Estimated by a model fitted to DFT

Task: estimate the ML-predicted r²SCAN+rVV10 result for Pm-3n Mo3Si(111) on Fm-3m Th(111).
Answer: work of separation per unit area 3.78 J/m²

Task: estimate the ML-predicted r²SCAN+rVV10 result for P63/mcm Ti5Si3(0001) on R-3m RbNdSe2(0001) (remark: this method failed a lab check: work of separation).
Answer: work of separation per unit area 0.52 J/m²

Q: What does ML-predicted r²SCAN+rVV10 give for a Rh(100) [Fm-3m]/NbSi2(0001) [P6_222] junction?
A: The work of separation per unit area is 5.34 J/m².

Q: What does ML-predicted r²SCAN+rVV10 give for the Ta2C(01−11) (anti-CdI2 type)–Co(0001) interface (remark: this method has passed no lab check, and failed one on pairs that react)?
A: The interface separation energy is 4.11 J/m².

Q: What does ML-predicted r²SCAN+rVV10 give for the K-terminated KMgF3(001) (cubic perovskite type)–Cu(001) interface (remark: this method failed a lab check: a work of adhesion's change between two substrates)?
A: The interface separation energy is 0.3 J/m².

Q: What does ML-predicted r²SCAN+rVV10 give for a ZrMo2(111) [Fd-3m]/Ta(110) [Im-3m] junction?
A: The work of separation per unit area is 5.7 J/m².

Task: estimate the ML-predicted r²SCAN+rVV10 result for a ZrS3(001) [P2_1/m]/NdAlO3(11-20) [R-3c] junction.
Answer: work of separation per unit area 0.52 J/m²

Task: estimate the ML-predicted r²SCAN+rVV10 result for a HoS(100) [Fm-3m]/Bi2Al4O9(010) [Pbam] junction (remark: this method failed a lab check: work of separation).
Answer: work of separation per unit area 0.85 J/m²

Task: estimate the ML-predicted r²SCAN+rVV10 result for I41/amd TbVO4(110) on R-3 ZnSnF6(11-20).
Answer: work of separation per unit area 1.05 J/m²

Task: estimate the ML-predicted r²SCAN+rVV10 result for Pnnm Ti2Se(100) on P42/nmc Nb4O5(100).
Answer: work of separation per unit area 3.78 J/m²

Q: What does ML-predicted r²SCAN+rVV10 give for Fm-3m Pt(100) on F-43m AlP(110) (remark: this method failed a lab check: work of separation)?
A: The work of separation per unit area is 4 J/m².

Task: estimate the ML-predicted r²SCAN+rVV10 result for a CrB(111) [Cmcm]/PdHg(101) [P4/mmm] junction.
Answer: work of separation per unit area 2.47 J/m²